The numbers that follow are not calculations or measurements: all are machine-learned estimates of what the specified method would give. Some random noise has been added.

Result for the Te-on-Si substitution at an interface site in the Ni2B/Si(111) stack (remark: an idealized interface), ML-r2SCAN meta-GGA level, dopant segregation energy: about -1.44 eV.
The bulk-to-interface transfer energy (dopant energy at the best interface site minus that in the semiconductor) for the Zr_i defect at the buried interface of Er-covered SiGe(100) (remark: an idealized interface), according to ML-r2SCAN meta-GGA, is -2.26 eV.
For the complex formed when one C atom in an interstitial position joins the vacancy-dopant cluster Te4V in diamond-cubic Ge (Fd-3m) (remark: all defects neutral), we find the ML-HSE06 hybrid DFT interstitial trapping energy to be 0.4 eV.
The short answer is that the ML-HSE06 hybrid DFT binding energy E$_b$ for neutral pair from neutral constituents (positive means attraction) for Cu on Si's site next to Zr on Si's site in zinc-blende SiGe (F-43m, an ordered alloy) is about 1.2 eV.
The ML-r2SCAN+rVV10 value of the relaxed work of separation for the Pt(111)/rutile-structured IrO2(110) junction incorporating a sheet density of 1.4e15 Al atoms per cm² (remark: this method has passed no lab check, and failed one on pairs that react) is 3.9 J/m2.
With exchange and correlation described by ML-r2SCAN meta-GGA, the work of adhesion (energy per area to part the interface into relaxed surfaces, leaving the impurity where the energy is lower) for a layer of Sb(0001) on a substrate of Mo-ended A15-structured Mo3Si(001) with 1.83 ML of Si sandwiched between them (remark: not checked against measurements) is 0.17 J/m2.
ML-HSE06 hybrid DFT predicts the binding energy (positive if they attract) (between neutral defects) for the complex formed by a Re-on-In substitution and the As vacancy in CuAu-type In0.5Ga0.5As (an ordered alloy) to be -0.3 eV.
For TiAl(101)/olivine-structured BeAl2O4(101) with 1.1e15 atoms/cm² of F between film and substrate (remark: this method failed a lab check: a work of adhesion's change between two substrates), we find the ML-r2SCAN+rVV10 interfacial work of separation (both surfaces relaxed, impurity retained by the one that binds it more strongly) to be 0.8 J/m2.
For a nearest-neighbor Na_Si–Sb_Si pair in Si (silicon), the complex binding energy for neutral pair from neutral constituents (positive = bound) at the ML-HSE06 hybrid DFT level of theory is 1.8 eV.
With the ML-HSE06 hybrid DFT functional, the binding energy (positive if they attract) (between neutral defects) for the complex formed by Ag in an interstitial position and a Te-for-C substitution in 3C-SiC (F-43m, cubic) works out to 0.4 eV.
Question: For the vacancy-dopant cluster Se2V in diamond cubic Si (remark: all defects neutral), what is the overall binding energy in ML-HSE06 hybrid DFT? Answer: 5.5 eV.
[ML-r2SCAN+rVV10] The relaxed film-substrate work of separation for the NiAl(110)/C40-structured VSi2(11-21) junction incorporating Cl impurities at 1.0e15 cm⁻² (remark: this method has passed no lab check, and failed one on pairs that react) is 0.9 J/m2.
Evaluating the interfacial work of separation (both surfaces relaxed, impurity retained by the one that binds it more strongly) for Tl(0001) on TaN-ended TaN(11-21) (ε-TaN type) with 11.4 atoms of Ti per square nanometre between them (remark: not checked against measurements) with ML-r2SCAN meta-GGA gives about 1.99 J/m2.
Result for one Be atom in place of a host Ge atom at the buried interface of In-covered Ge(111) (remark: an idealized interface), ML-r2SCAN meta-GGA level, segregation energy (best interface site versus semiconductor bulk, negative values favour pile-up): -0.12 eV.
The predicted segregation energy (negative when the best interface site is more stable than a site inside the semiconductor) for the O_i defect at the interface of Si(111) with an overlayer of La (fcc) (remark: an idealized interface), using ML-r2SCAN meta-GGA, is -1.7 eV.
